# Machine-learning estimates for real and hypothetical materials

We ran ML-r2SCAN meta-GGA on Ba24NbMo7O48 (No. 1) and found that its bulk modulus is 85 GPa.

We ran ML-r2SCAN meta-GGA on Fe3Pt4Sr (No. 229) and found that its bulk modulus is 146 GPa.

When V4GaIn (No. 124) is calculated with ML-r2SCAN meta-GGA, the bulk modulus is 114 GPa.

When TiCo2Ni6 (C2/m) is calculated with ML-r2SCAN meta-GGA, the bulk modulus is 208 GPa.

We ran ML-r2SCAN meta-GGA on Ca6Sn2Ge (No. 189) and found that its bulk modulus is 36.3 GPa.

We ran ML-r2SCAN meta-GGA on K2Mo6C9 (No. 189) and found that its bulk modulus is 117 GPa.

We ran ML-DFT-LDA on PdZr5Ga3 (No. 59) and found that its bulk modulus is 131 GPa.

When Ti4InGaC2 (No. 187) is calculated with ML-r2SCAN meta-GGA, the bulk modulus is 146 GPa.

When Zn3Au2Al2 (No. 12) is calculated with ML-r2SCAN meta-GGA, the bulk modulus is 105 GPa.

When Ru2TaGe (No. 139) is calculated with ML-r2SCAN+rVV10, the bulk modulus is 269 GPa.

We ran ML-r2SCAN+rVV10 on Hg2ZnIn6P7Se2 (No. 44) and found that its bulk modulus is 64 GPa.

When Ba8Al10O5(InO3)12 (No. 2) is calculated with ML-r2SCAN meta-GGA, the bulk modulus is 103 GPa.

We ran ML-DFT (PBEsol) on TiNb2Sn (No. 40) and found that its bulk modulus is 159 GPa.

We ran ML-r2SCAN meta-GGA on Sr2Mg3AlSn4 (No. 115) and found that its bulk modulus is 43.2 GPa.

When AgPd4O8 (R-3m) is calculated with ML-r2SCAN meta-GGA, the bulk modulus is 76 GPa.

When InGaSbAs (P3m1) is calculated with ML-r2SCAN+rVV10, the bulk modulus is 56 GPa.

We ran ML-DFT (PBEsol) on SrCr3Si (No. 129) and found that its bulk modulus is 78 GPa.

We ran ML-r2SCAN meta-GGA on Ba2CaSn2 (No. 127) and found that its bulk modulus is 28.3 GPa.

When SnTaRhAg (No. 216) is calculated with ML-DFT (PBEsol), the bulk modulus is 173 GPa.

We ran ML-r2SCAN+rVV10 on ZnIn2Te3Se (No. 1) and found that its bulk modulus is 32.6 GPa.

We ran ML-DFT (PBEsol) on Y2Zn7Ga (P-4m2) and found that its bulk modulus is 87 GPa.

We ran ML-r2SCAN meta-GGA on NaCuZrSe3 (P-1) and found that its bulk modulus is 36.2 GPa.

When LiBaPuS3 (No. 63) is calculated with ML-r2SCAN meta-GGA, the bulk modulus is 47.3 GPa.

When Na2ThSnTe4 (P2/m) is calculated with ML-r2SCAN+rVV10, the bulk modulus is 31.6 GPa.